Surrogate-model predictions for real and hypothetical materials (not simulated directly)

Q: What does ML-r2SCAN+rVV10 give for the Nb (110)/rock salt-structured TaN (001) interface (remark: this method failed a lab check)?
A: The separation work is 3.5 J/m².

Q: What does ML-r2SCAN+rVV10 give for the Au (001)/BAs (110) interface (remark: this method failed a lab check)?
A: The separation work is 1.7 J/m².

Task: estimate the ML-r2SCAN+rVV10 result for the Mo (110)/Sn-terminated Zr₂SnC (0001) interface (remark: this method failed a lab check).
Answer: separation work 3.5 J/m²

Q: What does ML-r2SCAN+rVV10 give for the Ag (111)/corundum-structured Ga₂O₃ (011̄2) interface (remark: this method failed a lab check)?
A: The separation work is 1.1 J/m².

Q: What does ML-r2SCAN+rVV10 give for the W (110)/B-terminated ScB₂ (112̄1) interface (remark: this method failed a lab check)?
A: The separation work is 5.4 J/m².

Q: What does ML-r2SCAN+rVV10 give for Sb(0001) on VSi-ended V3Si(001) (A15 structure) (remark: this method failed a lab check)?
A: The separation work is 1.9 J/m².

Task: estimate the ML-r2SCAN+rVV10 result for Cu(111) on SrMoO4(001) (scheelite structure) (remark: this method failed a lab check).
Answer: separation work 0.6 J/m²

Task: estimate the ML-r2SCAN+rVV10 result for the Ru (0001)/TiN (001) interface (remark: this method failed a lab check).
Answer: separation work 2.9 J/m²

Q: What does ML-r2SCAN+rVV10 give for the Pb (111)/MgSiN₂ (100) interface (remark: this method failed a lab check)?
A: The separation work is 1.0 J/m².

Q: What does ML-r2SCAN+rVV10 give for the Cr (110)/Si-terminated Mo₅Si₃ (110) interface (remark: this method failed a lab check)?
A: The separation work is 4.0 J/m².

Q: What does ML-r2SCAN+rVV10 give for the In (101)/LiCl (001) interface (remark: this method failed a lab check)?
A: The separation work is 0.2 J/m².

Task: estimate the ML-r2SCAN+rVV10 result for the Cd (0001)/B-terminated Mo₂B (001) interface (remark: this method failed a lab check).
Answer: separation work 1.8 J/m²